The ML-estimated E_g of Sr2SmAlTe5 is usually quoted as 1.08 eV. The ML-estimated lowest direct gap of Al0.14In0.86Sb is on the order of 0.66 eV.